Machine-learning estimates, not calculations

ML-predicted r2SCAN+rVV10 predicts that Cu₃VSe₄(100) with a cubic ZnS(100) overlayer has an ideal work of separation of 1 J m⁻². ML-predicted r2SCAN+rVV10 gives TiRu(111) with an YIr₂(100) overlayer an ideal work of separation of 4.1 J m⁻². ML-predicted r2SCAN+rVV10 predicts that Pm-3m K3OI(100) on P-42m AgIn5Se8(001) has an ideal work of separation of 0.82 J m⁻². ML-predicted r2SCAN+rVV10 gives TiNiSn(110) with a Cs₂ZrCl₆(110) overlayer an ideal work of separation of 0.44 J m⁻². ML-predicted r2SCAN+rVV10 gives P-62m Pd2Ge(11-21) on P63/mmc Hf(0001) an ideal work of separation of 3.92 J m⁻². ML-predicted r2SCAN+rVV10 gives CuGaS₂(101) with a LiOH(001) overlayer an ideal work of separation of 0.2 J m⁻². ML-predicted r2SCAN+rVV10 predicts that SrZnF₄(001) with a SrNbO₃(010) overlayer (remark: this method failed a lab check: work of separation) has an ideal work of separation of 1.53 J m⁻². ML-predicted r2SCAN+rVV10 predicts that Mg₂Sn(111) with a LaZn(110) overlayer (remark: this method failed a lab check: work of separation) has an ideal work of separation of 1.34 J m⁻².